Surrogate-model predictions

Crystal & Functional & W$_{sep}$ [J m⁻²] \\
\hline
RuP$_2$(001) covered by GdScO$_3$(001) & ML-r2SCAN+rVV10 & 1.8 \\
NdSe(100) covered by TaSb$_2$(20$\bar{1}$) & ML-r2SCAN+rVV10 & 1.36 \\